Machine-learning estimates, not calculations

Pmmn RuB2(110) on Im-3m Na(110)
functional: surrogate r2SCAN+rVV10
interfacial work of separation: 1.91 J/m^2